# Predictions of a model fitted to DFT (not first-principles results)

ML-HSE06 on a learned potential's paths predicts that Ag vacancy diffusion in orthorhombic Ag₂MgScF₇ in Imm2 (ion charge: 1, path: the easiest) has a diffusion energy barrier of 0.14 eV.

ML-r2SCAN on a learned potential's paths gives W migration by the interstitial mechanism in TaW2CoB3 in Cmcm (path: the easiest) a diffusion energy barrier of 1.06 eV.

ML-r2SCAN on a learned potential's paths gives interstitial Ni diffusion in monoclinic Ga₄Ni₃Rh₂O₁₂ in Cm (ion charge: 2, path: the easiest) a diffusion energy barrier of 0.66 eV.

ML-HSE06 on a learned potential's paths gives F vacancy diffusion in triclinic MgCdAu₄F₂₄ in P1̄ (ion charge: -1, path: the easiest) a diffusion energy barrier of 0.76 eV.